Crystal  Space group  Theory  Ionization potential [eV]
Sr$_3$V$_2$Si$_3$O$_{12}$(110)  Ia$\bar{3}$d  ML-r2SCAN+U  3.8